TiN(001) on HfO2(001) (tetragonal zirconia structure) by ML-r²SCAN+rVV10 (remark: this method failed a lab check) → work of separation 1.13 J/m²
Sc₁₃Pa₄FeC₁₅ (space group P4mm) by ML-vdW-DF3-opt2 → estimated band gap 0.00 eV
VSe₂/monolayer PtS₂ by ML-r²SCAN+rVV10 → unrelaxed work of separation 0.30 J/m²
FeAlGeO₅ (space group C2/c) by ML-r²SCAN → electron effective mass 18.6 m_e
P-3m1 TiTe2(0001) on I41/amd YVO4(110) by ML-r²SCAN+rVV10 with HSE06 band edges (remark: this method failed a lab check) → electron barrier 0.79 eV
Ba₁₅Ca₂Sn₈GeO₃₅ (space group R-3), (0001) surface plane by an ML model of the study of adsorption in HSE06+D4 (starting from r²SCAN's structures) → adsorption energy of H2O by HSE06+D4 -0.98 eV
amorphous Se64Sr30La6 oxide by ML-r²SCAN (remark: a learned potential made the glass) → estimated gap with tail states 3.28 eV
Mo3Zn on amorphous ZrO2 with 2 O/nm² between them by ML-r²SCAN (remark: a learned potential made the glass) → unrelaxed work of separation 2.74 J/m²
Ni (space group P6₃/mmc), single copper impurity atom by ML-r²SCAN → heat of solution from its element 0.14 eV
amorphous Ni49Si41Ti10 oxide by ML-r²SCAN (remark: a learned potential made the glass) → static dielectric constant 8.1
La₄O₄SeS₂ (space group P-4m2) by ML-HSE → estimated band gap 2.81 eV
RbLuCdTe3 (space group Cmcm) by ML-DD-RSH-CAM → estimated band gap 2.53 eV